Surrogate-model predictions

film of tetragonal Nb3B2(100) on rhombohedral NaScO2(10-14)
functional: ML-estimated r2SCAN+rVV10
remark: this method failed a lab check: work of separation
W_sep: 1.68 J/m2

film of TiSi2(010) [Cmcm] on tetragonal ZrO2(100)
functional: ML-estimated r2SCAN+rVV10
remark: this method failed a lab check: work of separation
W_sep: 2.56 J/m2